# Machine-learning estimates for known or invented materials

At the ML-r²SCAN level, Ca2Ti5N8 (Cc) shows a largest clamped film e31f of 1.57 C/m².
At the ML-r²SCAN level, TiIr5Ga2 (P-4m2) shows a mean phonon frequency of 162 cm-1.
At the ML-r2SCAN+rVV10 level, Zn2Pd4AgSb3 (I-4m2) shows a unscreened plasma energy of free electrons of 5.36 eV.
At the ML-r²SCAN level, V4SiO6 (Pnma) shows an electron density of states mass of 0.76 m_e.